Machine-learning estimates, not calculations

F-43m InSb(111)A on P63/mmc BN(0001) | ML-estimated r²SCAN+rVV10 | ideal work of separation (W_sep): 0.3 J/m2